Predictions of a model fitted to DFT (not simulated directly).

compound	symmetry	system	method	remark	result
amorphous B0.9Nd0.1O0.91N0.39/4H-SiC gate stack	-	-	ML-r2SCAN with hybrid band edges	a learned potential made the glass; this method failed a lab check; 4f levels left out	electron barrier 2.8 eV
Si0.79Mg0.21OxNy glass (N/(N+O) = 0.29)	-	-	ML-r2SCAN	a learned potential made the glass	static dielectric constant 6.6
SrAgP	P63/mmc	Pr at the P position	ML-r2SCAN with HSE06 band edges	further charges may be stable; 4f levels left out	transition level above valence band (0/-1) 0.4 eV
amorphous Sc49Sn45Sb6 oxide	-	-	ML-r2SCAN+rVV10	a learned potential made the glass	density 5.4 g/cm³